Mg<sub>0.6875</sub>Zn<sub>0.3125</sub>Se/Cd<sub>0.25</sub>Mg<sub>0.75</sub>S<sub>0.375</sub>Se<sub>0.625</sub> heterojunction, strained to InP (001); ML-HSE06 + spin-orbit coupling (remark: this method failed a lab check); CBM of the second layer relative to the first layer: -0.17 eV
AlAs0.3125Sb0.6875/In0.8125Ga0.1875P on InP(110); ML-HSE06 + spin-orbit coupling (remark: this method failed a lab check); CBM of the second layer relative to the first layer: -0.50 eV
In<sub>0.4375</sub>Al<sub>0.5625</sub>As<sub>0.25</sub>Sb<sub>0.75</sub>/InP heterojunction, strained to GaSb (001); ML-HSE06 + spin-orbit coupling (remark: this method failed a lab check); CBM of the second layer relative to the first layer: -0.70 eV
InAs/Ga<sub>0.6875</sub>In<sub>0.3125</sub>N heterojunction, strained to AlN (0001); ML-HSE06 + spin-orbit coupling (remark: this method failed a lab check); CBM of the second layer relative to the first layer: 0.16 eV
Ga<sub>0.75</sub>In<sub>0.25</sub>P/GaP<sub>0.375</sub>As<sub>0.625</sub> heterojunction, strained to GaAs<sub>0.6</sub>P<sub>0.4</sub> (001); ML-HSE06 + spin-orbit coupling (remark: this method failed a lab check); CBM of the second layer relative to the first layer: 0.00 eV
Mg<sub>0.875</sub>Cd<sub>0.125</sub>S/Ge<sub>0.78125</sub>Si<sub>0.21875</sub> heterojunction, strained to Ge (110); ML-HSE06 + spin-orbit coupling (remark: this method failed a lab check); CBM of the second layer relative to the first layer: -0.31 eV
GaP<sub>0.3125</sub>As<sub>0.6875</sub>/Ga<sub>0.25</sub>Al<sub>0.75</sub>As heterojunction, strained to GaAs (001); ML-HSE06 + spin-orbit coupling (remark: this method failed a lab check); CBM of the second layer relative to the first layer: 0.05 eV
In<sub>0.8125</sub>Ga<sub>0.1875</sub>As<sub>0.3125</sub>P<sub>0.6875</sub>/In<sub>0.125</sub>Al<sub>0.8125</sub>Ga<sub>0.0625</sub>As<sub>0.6875</sub>Sb<sub>0.3125</sub> heterojunction, strained to InP (001); ML-HSE06 + spin-orbit coupling (remark: this method failed a lab check); CBM of the second layer relative to the first layer: 0.74 eV
AlP<sub>0.75</sub>As<sub>0.25</sub>/Al<sub>0.875</sub>Ga<sub>0.125</sub>As<sub>0.8125</sub>P<sub>0.1875</sub> heterojunction, strained to Ge (110); ML-HSE06 + spin-orbit coupling (remark: this method failed a lab check); CBM of the second layer relative to the first layer: 0.24 eV
AlAs/Ga<sub>0.875</sub>In<sub>0.125</sub>As heterojunction, strained to AlP (001); ML-HSE06 + spin-orbit coupling (remark: this method failed a lab check); CBM of the second layer relative to the first layer: 0.22 eV
Al<sub>0.8125</sub>Ga<sub>0.1875</sub>As<sub>0.0625</sub>Sb<sub>0.9375</sub>/Hg<sub>0.3125</sub>Zn<sub>0.4375</sub>Cd<sub>0.125</sub>Mg<sub>0.125</sub>Te heterojunction, strained to GaSb (001); ML-HSE06 + spin-orbit coupling (remark: this method failed a lab check); CBM of the second layer relative to the first layer: -0.52 eV
Ga<sub>0.5</sub>In<sub>0.5</sub>Sb/Ga<sub>0.4375</sub>In<sub>0.5625</sub>Sb heterojunction, strained to In<sub>0.375</sub>Al<sub>0.625</sub>Sb (001); ML-HSE06 + spin-orbit coupling (remark: this method failed a lab check); CBM of the second layer relative to the first layer: -0.01 eV
Ga<sub>0.5625</sub>In<sub>0.4375</sub>As/In<sub>0.125</sub>Al<sub>0.875</sub>As<sub>0.5</sub>P<sub>0.5</sub> heterojunction, strained to In<sub>0.375</sub>Al<sub>0.625</sub>As (001); ML-HSE06 + spin-orbit coupling (remark: this method failed a lab check); CBM of the second layer relative to the first layer: 0.45 eV
In<sub>0.125</sub>Al<sub>0.3125</sub>Ga<sub>0.5625</sub>Sb/Al<sub>0.125</sub>Ga<sub>0.875</sub>As<sub>0.1875</sub>Sb<sub>0.8125</sub> heterojunction, strained to GaSb (001); ML-HSE06 + spin-orbit coupling (remark: this method failed a lab check); CBM of the second layer relative to the first layer: -0.38 eV
In<sub>0.0625</sub>Al<sub>0.6875</sub>Ga<sub>0.25</sub>Sb/In<sub>0.5</sub>Al<sub>0.5</sub>As<sub>0.875</sub>Sb<sub>0.125</sub> heterojunction, strained to InAs (110); ML-HSE06 + spin-orbit coupling (remark: this method failed a lab check); CBM of the second layer relative to the first layer: -0.83 eV
CdS0.5625Se0.4375/Al0.3125Ga0.6875As0.6875P0.3125 on GaAs(001); ML-HSE06 + spin-orbit coupling (remark: this method failed a lab check); CBM of the second layer relative to the first layer: 1.02 eV
Cd<sub>0.625</sub>Zn<sub>0.375</sub>Se/InP heterojunction, strained to In<sub>0.375</sub>Al<sub>0.625</sub>As (001); ML-HSE06 + spin-orbit coupling (remark: this method failed a lab check); CBM of the second layer relative to the first layer: 0.17 eV
Ge<sub>0.46875</sub>Si<sub>0.53125</sub>/Ge<sub>0.40625</sub>Si<sub>0.59375</sub> heterojunction, strained to Si<sub>0.5</sub>Ge<sub>0.5</sub> (001); ML-HSE06 + spin-orbit coupling (remark: this method failed a lab check); CBM of the second layer relative to the first layer: -0.05 eV
GaSb/Mg<sub>0.1875</sub>Cd<sub>0.8125</sub>Se heterojunction, strained to InP (001); ML-HSE06 + spin-orbit coupling (remark: this method failed a lab check); CBM of the second layer relative to the first layer: -0.74 eV
In<sub>0.3125</sub>Ga<sub>0.6875</sub>As<sub>0.0625</sub>P<sub>0.9375</sub>/Sn<sub>0.03125</sub>Si<sub>0.96875</sub> heterojunction, strained to Al<sub>0.375</sub>Ga<sub>0.625</sub>As (110); ML-HSE06 + spin-orbit coupling (remark: this method failed a lab check); CBM of the second layer relative to the first layer: -0.54 eV
MgS0.3125Te0.6875/Zn0.3125Cd0.25Mg0.4375Se on ZnTe(001); ML-HSE06 + spin-orbit coupling (remark: this method failed a lab check); CBM of the second layer relative to the first layer: -0.83 eV
In0.1875Al0.25Ga0.5625As/GaAs0.3125P0.6875 on GaAs(001); ML-HSE06 + spin-orbit coupling (remark: this method failed a lab check); CBM of the second layer relative to the first layer: 0.11 eV
Ge/Si0.15625Ge0.84375 on Al0.375Ga0.625As(001); ML-HSE06 + spin-orbit coupling (remark: this method failed a lab check); CBM of the second layer relative to the first layer: 0.03 eV
Ga<sub>0.625</sub>Al<sub>0.375</sub>As/In<sub>0.125</sub>Ga<sub>0.875</sub>As<sub>0.4375</sub>Sb<sub>0.5625</sub> heterojunction, strained to GaSb (001); ML-HSE06 + spin-orbit coupling (remark: this method failed a lab check); CBM of the second layer relative to the first layer: -0.04 eV